Machine-learning estimates, not calculations

- film of RbHoSe$_{2}$(11$\bar{2}$0) [R$\bar{3}$m] on RbDyS$_{2}$(0001) [R$\bar{3}$m]: surrogate r²SCAN+rVV10 work of separation 0.3 J/m²
- Pnma Ca2Ge(100) on I41/amd ZrSiO4(110): surrogate r²SCAN+rVV10 work of separation 0.8 J/m²
- film of ScRh$_{3}$(110) [Pm$\bar{3}$m] on TiC(100) [Fm$\bar{3}$m]: surrogate r²SCAN+rVV10 work of separation 3.3 J/m²
- film of Lu(10$\bar{1}$0) [P6$_{3}$/mmc] on PdSi(011) [Pnma]: surrogate r²SCAN+rVV10 work of separation 4.1 J/m²
- I-4 Ti3Ge(110) on Fm-3m K2S(110): surrogate r²SCAN+rVV10 (remark: this method failed a lab check: work of separation) work of separation 1 J/m²
- film of Tl(10$\bar{1}$1) [P6$_{3}$/mmc] on GaSb(110) [F$\bar{4}$3m]: surrogate r²SCAN+rVV10 (remark: this method failed a lab check: work of separation) work of separation 0.6 J/m²
- RuAl(110)/SnO(001) interface: surrogate r²SCAN+rVV10 (remark: this method failed a lab check: a work of adhesion's change between two substrates) work of separation 1.6 J/m²
- Im-3m Li(100) on Pnma GeS(100): surrogate r²SCAN+rVV10 (remark: this method failed a lab check: work of separation) work of separation 1 J/m²
- film of V$_{3}$S(110) [I$\bar{4}$2m] on TiTe$_{2}$(0001) [P$\bar{3}$m1]: surrogate r²SCAN+rVV10 work of separation 1.3 J/m²
- film of IrGe(001) [Pnma] on PrMg(100) [Pm$\bar{3}$m]: surrogate r²SCAN+rVV10 work of separation 3.4 J/m²
- film of Tc(10$\bar{1}$1) [P6$_{3}$/mmc] on Co(10$\bar{1}$0) [P6$_{3}$/mmc]: surrogate r²SCAN+rVV10 work of separation 5 J/m²
- film of Sc$_{3}$InN(100) [Pm$\bar{3}$m] on Nb$_{3}$Al$_{2}$C(100) [P4$_{1}$32]: surrogate r²SCAN+rVV10 work of separation 3.3 J/m²